# ML estimates (not simulated directly)

Calculations on substitutional Hf on the Sb site in cubic ScNiSb in F4̄3m (at the chemical potential limit most favorable to the defect) with ML-r²SCAN with HSE06 band edges (remark: further charges may be stable) yield a formation energy with Fermi level at valence band top (charge 0) of 1.88 eV.

With ML-r²SCAN with HSE06 band edges, we obtain for substitutional F on the O site in cubic BaSnO₃ (barium tin oxide) in Pm3̄m (at the chemical potential limit most favorable to the defect) (remark: further charges may be stable) a formation energy with Fermi level at valence band top (charge 0) of 0.36 eV.

Calculations on interstitial H in CsSb(PO4)2 in P-3 (in the growth that favours it most) with ML-r²SCAN with HSE06 band edges (remark: further charges may be stable) yield a formation energy with Fermi level at valence band top (charge 0) of 1.89 eV.

With ML-r²SCAN+rVV10 with HSE06 band edges, we obtain for interstitial S in HgMg2S3 in Cc (in the growth that favours it most) (remark: further charges may be stable) a formation energy with Fermi level at valence band top (charge 0) of 1.64 eV.

With ML-r²SCAN with HSE06 band edges, we obtain for substitutional N on the As site in triclinic FeSi₄As₄ in P1 (at the chemical potential limit most favorable to the defect) (remark: further charges may be stable) a formation energy with Fermi level at valence band top (charge 0) of 2.22 eV.

Calculations on N on Se's site in Zr2Ge4SeO11 in P213 (in the growth that favours it most) with ML-r²SCAN with HSE06 band edges (remark: further charges may be stable) yield a formation energy with Fermi level at valence band top (charge 0) of 3.90 eV.

Calculations on substitutional Cl on the S site in orthorhombic CuAlSeS in I2₁2₁2₁ (at the chemical potential limit most favorable to the defect) with ML-r²SCAN with HSE06 band edges (remark: further charges may be stable) yield a formation energy with Fermi level at valence band top (charge 0) of 2.40 eV.

Calculations on substitutional N on the S site in monoclinic Na₂SiS₃ in Cc (at the chemical potential limit most favorable to the defect) with ML-r²SCAN with HSE06 band edges (remark: further charges may be stable) yield a formation energy with Fermi level at valence band top (charge 0) of 2.63 eV.

With ML-r²SCAN+rVV10 with HSE06 band edges, we obtain for substitutional Y on the Cd site in tetragonal CdIn₂GeAs₄ in I4̄2m (at the chemical potential limit most favorable to the defect) (remark: further charges may be stable) a formation energy with Fermi level at valence band top (charge 0) of 1.72 eV.

With ML-r²SCAN+rVV10 with HSE06 band edges, we obtain for substitutional Mg on the La site in rhombohedral KLaTe₂ in R3̄m (at the chemical potential limit most favorable to the defect) (remark: further charges may be stable) a formation energy with Fermi level at valence band top (charge 0) of 1.19 eV.

Calculations on substitutional O on the Sb site in tetragonal Ra₂GeSb₄S₁₀ in P4₂/mbc (at the chemical potential limit most favorable to the defect) with ML-r²SCAN+rVV10 with HSE06 band edges (remark: further charges may be stable) yield a formation energy with Fermi level at valence band top (charge 0) of 1.88 eV.

With ML-r²SCAN+rVV10 with HSE06 band edges, we obtain for substitutional Co on the In site in orthorhombic Sr₃In₂P₄ in Pnnm (at the chemical potential limit most favorable to the defect) (remark: further charges may be stable) a formation energy with Fermi level at valence band top (charge 0) of 1.46 eV.

Calculations on substitutional F on the S site in ullmannite-type BiIrS (at the chemical potential limit most favorable to the defect) with ML-r²SCAN with HSE06 band edges (remark: further charges may be stable) yield a formation energy with Fermi level at valence band top (charge 0) of 2.49 eV.

With ML-r²SCAN+rVV10 with HSE06 band edges, we obtain for Cl on S's site in NbS3 in P21/c (in the growth that favours it most) (remark: further charges may be stable) a formation energy with Fermi level at valence band top (charge 0) of 1.12 eV.

With ML-r²SCAN with HSE06 band edges, we obtain for substitutional Ni on the Mg site in tetragonal MgGa₂HfN₄ in I4̄2m (at the chemical potential limit most favorable to the defect) (remark: further charges may be stable) a formation energy with Fermi level at valence band top (charge 0) of 1.36 eV.

With ML-r²SCAN+rVV10 with HSE06 band edges, we obtain for substitutional F on the Se site in hexagonal GaSe (gallium(II) selenide) in P6₃/mmc (at the chemical potential limit most favorable to the defect) (remark: further charges may be stable) a formation energy with Fermi level at valence band top (charge 0) of 1.83 eV.

With ML-r²SCAN with HSE06 band edges, we obtain for the H interstitial in half-Heusler ThPtSn (at the chemical potential limit most favorable to the defect) (remark: further charges may be stable) a formation energy with Fermi level at valence band top (charge 0) of 1.57 eV.

With ML-r²SCAN with HSE06 band edges, we obtain for substitutional Al on the Zn site in rhombohedral ZnGaAsS in R3m (at the chemical potential limit most favorable to the defect) (remark: further charges may be stable) a formation energy with Fermi level at valence band top (charge 0) of 1.38 eV.

With ML-r²SCAN+rVV10 with HSE06 band edges, we obtain for Se on S's site in GeS2 in P42/nmc (in the growth that favours it most) (remark: further charges may be stable) a formation energy with Fermi level at valence band top (charge 0) of 0.11 eV.

Calculations on a S-on-Pa antisite in monoclinic Na₂AgPaS₄ in P2/m (at the chemical potential limit most favorable to the defect) with ML-r²SCAN+rVV10 with HSE06 band edges (remark: further charges may be stable) yield a formation energy with Fermi level at valence band top (charge 0) of 2.02 eV.

With ML-r²SCAN with HSE06 band edges, we obtain for substitutional Al on the Sn site in zinc blende SnGe (at the chemical potential limit most favorable to the defect) (remark: further charges may be stable) a formation energy with Fermi level at valence band top (charge 0) of 0.35 eV.

Calculations on Cu on Ga's site in BaGaLiSe3 in P21/m (in the growth that favours it most) with ML-r²SCAN+rVV10 with HSE06 band edges (remark: further charges may be stable) yield a formation energy with Fermi level at valence band top (charge 0) of 0.60 eV.

With ML-r²SCAN with HSE06 band edges, we obtain for the H interstitial in monoclinic BaV₂TeO₈ in P2₁/c (at the chemical potential limit most favorable to the defect) (remark: further charges may be stable) a formation energy with Fermi level at valence band top (charge 0) of 0.75 eV.

Calculations on substitutional C on the Si site in monoclinic Sc₂Si₂O₇ (scandium disilicate) in C2/m (at the chemical potential limit most favorable to the defect) with ML-r²SCAN with HSE06 band edges (remark: further charges may be stable) yield a formation energy with Fermi level at valence band top (charge 0) of 2.12 eV.